Approximate values from a learned model.

formula; symmetry; method; fractional change in magnetic moment per fractional change in volume
Sr7ZrMnSi7O24; R3m; ML-r2SCAN+U; -0.01
LaNiSi3; I4mm; ML-r²SCAN; 1.83
LaMnF7; P21/c, No. 14; ML-r2SCAN+U; 0.07
Al3Fe2Ga2; P4/mmm, No. 123; ML-r²SCAN; 2.82
LaRuSbO; P4/nmm; ML-r²SCAN; 3.69
Mo2Ir10Rh3; P4/mmm, No. 123; ML-r²SCAN; 8.02
Sr3NiMn2O9; C2/m, No. 12; ML-r2SCAN+U; 0.48
Cu6PtGeS8; F-43m, No. 216; ML-r²SCAN; 3.77
ScNi5As2; Immm, No. 71; ML-r²SCAN; 4.96
Sr2MnNbO6; C2/c, No. 15; ML-r2SCAN+U; 0.25
Ti5Mn4Sb; P4/mmm, No. 123; ML-r²SCAN; 4.08
CaTi7Co7Cu3Ni16; R-3m, No. 166; ML-r²SCAN; 1.49